compound, theory, remark, φ_Bn [eV]
Be4B–AlGaN2(0001) interface, ML-r2SCAN with HSE06 band edges, this method failed a lab check, 0.67
"MgAu–Si(001) interface, with segregated In", ML-r2SCAN with HSE06 band edges, this method failed a lab check, 0.53
YGe–GaN(000-1) interface, ML-r2SCAN with HSE06 band edges, this method failed a lab check, 0.73
Sc5Pb3–α-Ga2O3(0001) interface, ML-r2SCAN with HSE06 band edges, this method failed a lab check, -0.08
ScNi2–4H-SiC(0001) interface, ML-r2SCAN with HSE06 band edges, this method failed a lab check, 1.40
"TiIr3–Si(001) interface, with segregated Hf", ML-r2SCAN with HSE06 band edges, this method failed a lab check, 0.55
Sn–F-terminated diamond(001) interface, ML-r2SCAN with HSE06 band edges, this method failed a lab check, 1.35
NbPt2–ZnO(10-10) interface, ML-r2SCAN with HSE06 band edges, this method failed a lab check, -0.08
ScNi2–AlGaN2(0001) interface, ML-r2SCAN with HSE06 band edges, this method failed a lab check, 1.31
MoN on 3C-SiC(001), ML-r2SCAN with HSE06 band edges, this method failed a lab check, 0.29
VPt2 on ZnTe(001), ML-r2SCAN with HSE06 band edges, this method failed a lab check, 1.43
ZrZn2–AlN(000-1) interface, ML-r2SCAN with HSE06 band edges, this method failed a lab check, 2.80